ML estimates for known or invented materials (not first-principles results)

Crystal, Symmetry, Theory, Room-temperature resistivity [μΩ cm]
Ni5RuZn6, Cmmm, ML-r2SCAN, 8
BaCuSn, F-43m, ML-PBEsol with spin–orbit coupling, 68